According to ML-r²SCAN with HSE06 band edges, MgB2 deposited on SiGe(110) (remark: this method failed a lab check) has a Schottky barrier height for electrons of 0.71 eV.